Estimates, from a fitted model

Each compound, then its ML-estimated thermal conductivity λ [W/m·K]
AlS (aluminum monosulfide): 11.6
Ge1 Sn1 Te3: 1.22
Se2Ru0.88Ir0.12: 6.7
Ni1 P1 Sr1: 19.0
KSrAs: 1.54
Ba1 Cl14 H8 O6 Sr8: 1.01
K1 O8 Rh1 W2: 2.64
Ag44 As23 Sr7: 5.5
Sm2Dy2Lu2Si6O21: 3.08
As4 Pb9 Se15: 0.58
ZnSe0.54Te0.46: 6.7
Be2 Cs1 K2 Sb3 Sr1: 1.61
Cd0.8Ca0.2F2: 1.83
BaCl2O2: 1.17
Ca7H12Br0.6Cl1.4: 2.84
Cd1 H1 In2 Se5 Y1: 0.85
Ho2Se3: 1.98
Mn2.272Ni0.568O4: 3.38
Mn2Ge0.74Zn0.26: 9.2
Dy6 Li2 O15 Te1 Ti1: 1.55
Br13 Co1 Rb5 Sb2: 0.338
Ce2 Nb1 O9 Sb1 Sr2: 1.10
As1 Cu1 S2: 1.79
Cu3TaS3.5Se0.5: 2.66